- Cs2PbOs(CN)6 (#225), (110) surface plane: ML-r2SCAN+rVV10 valence band maximum below the vacuum level 5.9 eV